Estimates, from a fitted model

For each compound: ML-estimated melting point [kelvin]; ML-estimated highest phonon frequency [cm⁻¹]
VBr5, 366 382
Ta$_{11}$Al, 2534 267
GaI3Br6, 373 300
DyAlPt, 1954 295
EuBeGeSe$_4$, 1244 461
PAuO$_4$, 820 1115
Sm$_{26}$Ru$_8$Sb$_9$, 1414 180
Eu2H3Cl, 1121 862
CrN$_2$, 1895 928
Cs$_2$PdF$_4$, 905 503
BaBr13 (Fm-3c), 367 276
K$_3$ScBr$_6$ (P$\bar{3}$1c, No. 163), 898 247
LiGaBr$_4$ (P2$_1$/c, No. 14), 526 369
KNdO$_2$ (I4$_1$/amd, No. 141), 2151 422
Li9CrTe6, 1098 359
CaCr$_4$Al$_8$ (I4/mmm, No. 139), 1550 390
CsF3Mg (Pm-3m), 1175 414
TlSn$_{1.98}$Pd$_{0.02}$I$_5$ (I4/mcm, No. 140), 585 124
Nd2Ti2S7, 1556 392
Ga$_7$Sn, 399 188
Zr2Ge9P17, 1122 427
SrAgPS$_4$, 1117 552
Mg$_3$(AlO$_3$)$_2$ (Pnnm, No. 58), 2090 773
Tl$_3$LaI$_6$, 747 123